compound; symmetry; method; remark; result
Ta16P15; Cmm2; ML-r²SCAN; -; predicted band gap 0.00 eV
CrK2Mn2O6; C2; ML-r²SCAN+U; -; formation enthalpy -2.05 eV atom⁻¹
As12Co3Ge3KSi3Sn4; P1; ML-r²SCAN+rVV10; -; isotopically pure average lattice thermal conductivity at 300 K (r2SCAN, BTE) 2.81 W/m·K
interface of In0.4375Ga0.5625P with Al0.875Ga0.125As0.9375P0.0625, pseudomorphic on GaAs(001); -; ML-HSE06 + SOC; this method failed a lab check; barrier height for holes going from the first layer to the second layer 0.04 eV